Surrogate-model predictions

{"formula": "BAs", "sg": "F-43m", "case": "C migration by the interstitial mechanism, zinc-blende, charge -1", "xc": "ML-r2SCAN", "energy barrier for diffusion (excluding formation) [eV]": 1.19}
{"formula": "monoclinic HfO2", "sg": "P21/c", "case": "K_Hf substitutional defect paired with N occupying one O site at nearest-neighbour distance", "xc": "surrogate HSE06", "binding energy (positive if they attract) (between neutral defects) [eV]": 3.85}
{"formula": "monoclinic Ga2O3", "case": "Be at an interstitial site immediately neighbouring a single S atom replacing O", "xc": "ML-estimated HSE06", "binding energy (attraction positive) for S_O(0) + Be_i(0) → S_O–Be_i(0) [eV]": 0.09}
{"formula": "ZnTe", "case": "mobile interstitial Ti, q = +3, zinc-blende", "xc": "estimated r2SCAN", "hopping barrier for long-range diffusion [eV]": 1.45}
{"formula": "zinc-blende SiGe", "case": "1NN complex of substitutional Ge on the Si site with Pt substituting for Ge, an ordered alloy", "xc": "ML-estimated HSE06", "binding energy of the complex formed via Ge_Si(0) + Pt_Ge(0) → Ge_Si–Pt_Ge(0) [eV]": 0.47}
{"formula": "4H-SiC", "case": "Mo substituting for C paired with Si on the C sublattice at nearest-neighbour distance", "xc": "surrogate HSE06", "remark": "shallow levels aren't counted", "+1/0 charge-state transition energy above the VBM [eV]": 2.19}
{"formula": "diamond", "case": "Zn_C-F_i complex", "xc": "ML-HSE06", "binding energy of the pair in charge state +1 [eV]": 2.74}
{"formula": "zinc-blende GaAs", "sg": "F-43m", "case": "Be_Ga substitution beside an As_Ga substitution", "xc": "ML-estimated HSE06", "association energy for As_Ga(+2) + Be_Ga(-1) → As_Ga–Be_Ga(+1) [eV]": 0.52}
{"formula": "m-ZrO2", "case": "F on O's site next to P on Zr's site", "xc": "ML-estimated HSE06", "complex binding energy for total charge -2 [eV]": 1}
{"formula": "wurtzite GaN", "case": "nearest-neighbour pair of one Ta atom in place of a host Ga atom and As substituting for N", "xc": "ML-predicted HSE06", "binding energy for As_N(0) + Ta_Ga(0) → As_N–Ta_Ga(0) [eV]": 0.45}
{"formula": "bixbyite Sc2O3", "case": "substitutional Se on the O sublattice diffusing with a O vacancy in the 0 charge state", "xc": "surrogate HSE06", "rate-limiting migration barrier [eV]": 3.15}
{"formula": "2H-MoS2", "case": "one Ag atom in place of a host Mo atom paired with an interstitial F atom at nearest-neighbour distance", "xc": "estimated HSE06", "energy released by the reaction Ag_Mo(-1) + F_i(-1) → Ag_Mo–F_i(-2) [eV]": 0.11}
{"formula": "BeO", "sg": "P63mc", "case": "interstitial Hf atom in charge state +4, wurtzite", "xc": "estimated HSE06", "migration energy [eV]": 3.02}
{"formula": "HfZrO4", "sg": "Pc", "case": "Sb-on-Hf substitution in the first coordination shell of an empty O lattice site, an ordered alloy", "xc": "estimated HSE06", "defect-pair binding energy for Sb_Hf(+1) + v_O(+2) → Sb_Hf–v_O(+3) [eV]": 0.09}
{"formula": "θ-Al2O3", "sg": "C2/m", "case": "Hf_Al-Cu_i pair", "xc": "ML-predicted HSE06", "charge-conserving binding energy for Hf_Al(+1) + Cu_i(+2) → Hf_Al–Cu_i(+3) [eV]": -0.95}
{"formula": "wurtzite AlN", "case": "Fe_i-H_i complex", "xc": "surrogate HSE06", "association energy for Fe_i(+1) + H_i(+1) → Fe_i–H_i(+2) [eV]": -0.27}
{"formula": "h-BN", "sg": "P63/mmc", "case": "Al on B's site next to F on N's site", "xc": "ML-HSE06", "remark": "shallow levels aren't counted", "ε(0/-1) referenced to the valence band edge [eV]": 4.52}
{"formula": "α-quartz SiO2", "sg": "P3221", "case": "Cd_Si-V_O complex", "xc": "ML-estimated HSE06", "charge-neutral pair binding energy [eV]": 5.87}
{"formula": "ZnSe", "sg": "F-43m", "case": "interstitial Au diffusion, zinc-blende, charge +1", "xc": "ML-predicted r2SCAN", "migration energy [eV]": 0.49}
{"formula": "tetragonal rutile SnO2", "case": "Ta_Sn-Li_i pair", "xc": "surrogate HSE06", "binding energy (positive if they attract) (Ta_Sn(+1) + Li_i(+1) → Ta_Sn–Li_i(+2)) [eV]": -0.31}
{"formula": "bixbyite In2O3", "case": "Sb on In's site next to W on In's site", "xc": "ML-predicted HSE06", "neutral complex dissociation energy [eV]": -0.86}
{"formula": "Cu2O", "sg": "Pn-3m", "case": "fluorine atom occupying an oxygen site next to a hydrogen atom at an interstitial site", "xc": "ML-HSE06", "binding energy (positive if they attract) (Fermi level at the valence band's top) [eV]": -0.36}